ML estimates for possibly hypothetical materials (not first-principles results):

cobalt rhodium silicide (CoRhSi) (space group Pnma) | ML-DFT-r2SCAN | resistivity–mean free path product along the worst axis: 25 ×10⁻¹⁶ Ω m²
magnesium nickel germanide (Mg2Ni3Ge2) (space group R3m) | ML-DFT-r2SCAN | imaginary part of the dielectric function at 633 nm: 11
actinium iridium silicide (AcIr6Si4) (space group P-6m2) | ML-DFT-r2SCAN | reflectivity for light of wavelength 633 nm: 49 %
TlSr2Ta3O10 (space group P4/mmm) | ML-r²SCAN+rVV10 | estimated direct band gap: 2.7 eV
copper gallium telluride (Cu2Ga4Te7) (space group C2) | ML-r²SCAN+rVV10 | energy separation between the two highest valence bands: 0.00 eV
strontium lanthanum bromide (SrLaBr5) (space group C2/c) | ML-r²SCAN+SOC | r²SCAN energy gap with spin-orbit interaction: 3.4 eV
cubic perovskite CsSrF3 | ML-r²SCAN+U shifted to the HSE06 gap | refractive index in the long-wavelength limit: 1.47
lithium indium sulfide (Li5InS4) (space group Pmmn) | ML-r²SCAN+rVV10 shifted to the HSE06 gap | refractive index in the long-wavelength limit: 2.0
barium indium palladium selenide (Ba3In8Pd15Se4) (space group P3) | ML-DFT-r2SCAN | lowest-energy plasmon: 11 eV
C12H14Br2O6As2Zn (space group P-1) | ML-r²SCAN+SOC | SOC-induced valence-band spin splitting: 0.0 meV
Zr6Cu7Zn16 intermetallic (space group Fm-3m) | ML-DFT-r2SCAN | reflectivity for light of wavelength 550 nm: 58 %
potassium yttrium molybdenum oxide (KYMo2O8) (space group Pbcn) | ML-DFT-r2SCAN | hole effective mass along the c axis: 6 m_e